| Formula | Space group | Method | Result |
|---|---|---|---|
| monoclinic Sn₃Pa₂Rb₈As₁₀ | Cc | ML-r2SCANh | estimated direct band gap 1.71 eV |
| triclinic Sm₃Gd₃Si₂Ag₂S₁₄ | P1 | ML-r2SCAN and HSE06 | largest squared thickness coupling factor 5.48 % |
| tetragonal Al₆MnGeB₂C₄ | I4̄m2 | ML-r2SCAN meta-GGA | Re εr at 633 nm wavelength 9.3 |
| orthorhombic IrGa₂BiF₈ | Cmmm | ML-r2SCAN meta-GGA | C66 2.1 GPa |